# Values estimated by a neural network for possibly hypothetical materials (not simulated directly)

At the ML-r2SCAN+U level, K2MoCl2F4 in P-3m1 shows a m<sub>h</sub> of 9.8 m₀. At the ML-r2SCAN+rVV10 level, Sb4O4BrF3 in P-1 shows a m<sub>h</sub> of 2.20 m₀. At the ML-r2SCAN+rVV10 level, GdRbSe<sub>2</sub> in R-3m shows a m<sub>h</sub> of 0.82 m₀. At the ML model of a calculation of effective masses (r2SCAN on HSE06's structure, without spin-orbit coupling) level, BeZnSi<sub>2</sub>N<sub>4</sub> in Pc shows a mean hole effective mass m<sub>h</sub>* of 1.57 m₀. According to ML-r2SCAN+rVV10, B<sub>9</sub>H<sub>13</sub>Cl<sub>2</sub>AgBr<sub>3</sub> in P-1 has a m<sub>h</sub> of 6.3 m₀. At the ML-r2SCAN+rVV10 level, Cs4Co3Sn4IrS12 in C2/c shows a m<sub>h</sub> of 6.8 m₀. According to ML-r²SCAN, Al<sub>3</sub>K<sub>7</sub>SiGeO<sub>12</sub> in P2<sub>1</sub>2<sub>1</sub>2<sub>1</sub> has a m<sub>h</sub> of 16.9 m₀. According to ML-r²SCAN, TiCaN<sub>2</sub> in P4/nmm has a m<sub>h</sub> of 0.62 m₀. According to ML-r²SCAN, IrCuSr<sub>3</sub>O<sub>6</sub> in P2 has a m<sub>h</sub> of 3.5 m₀. According to ML-r2SCAN+rVV10, AlCd<sub>2</sub>AsS<sub>2</sub> in Imm2 has a m<sub>h</sub> of 0.59 m₀. According to ML-r2SCAN+rVV10, Sn<sub>2</sub>MgTe<sub>3</sub> in Fddd has a m<sub>h</sub> of 0.165 m₀. According to ML-r²SCAN, Cd<sub>2</sub>Zn<sub>3</sub>Li<sub>5</sub>As<sub>5</sub> in P4/nmm has a m<sub>h</sub> of 0.38 m₀. At the ML-r2SCAN+rVV10 level, ScAgRbCl<sub>5</sub> in C2/c shows a m<sub>h</sub> of 3.5 m₀. According to ML-r²SCAN, Ag<sub>3</sub>Sb<sub>3</sub>O<sub>14</sub>P<sub>2</sub> in P2<sub>1</sub>/c has a m<sub>h</sub> of 13.3 m₀. According to ML-r2SCAN+U, GaPbF<sub>5</sub> in P2<sub>1</sub>/c has a m<sub>h</sub> of 4.8 m₀. According to ML-r2SCAN+rVV10, without spin-orbit coupling, averaged at 300 K, over all directions, LaTh2Al2TeAs17 in P-1 has a mean hole effective mass m<sub>h</sub>* of 0.81 m₀. According to ML-r²SCAN, Nb<sub>4</sub>LaSr<sub>2</sub>CsO<sub>14</sub> in P-1 has a m<sub>h</sub> of 5.0 m₀. At the ML-r2SCAN+rVV10 level, Sn<sub>3</sub>Se<sub>2</sub>I<sub>2</sub> in P2/m shows a m<sub>h</sub> of 0.277 m₀. According to ML-r2SCAN+rVV10, PmP<sub>2</sub>O<sub>6</sub>Br in P-1 has a m<sub>h</sub> of 3.5 m₀. At the ML-HSE06 with spin-orbit coupling where it matters, averaged at 300 K, over all directions level, AgGa2AsTe2 in I-4m2 shows a HSE06 mean hole effective mass m<sub>h</sub>* of 0.39 m₀. At the ML-r2SCAN+rVV10 level, HgK<sub>2</sub>Cl<sub>4</sub> in Cmmm shows a m<sub>h</sub> of 2.95 m₀. According to ML-r2SCAN+U+rVV10, Pd2CoBr6 in C2/m has a m<sub>h</sub> of 2.27 m₀. According to ML-r2SCAN+rVV10, Sr<sub>11</sub>H<sub>11</sub>N<sub>3</sub>O<sub>2</sub>Se in P-1 has a m<sub>h</sub> of 9.2 m₀. At the ML-r²SCAN level, Be6PdO8 in Fm-3m shows a m<sub>h</sub> of 2.08 m₀.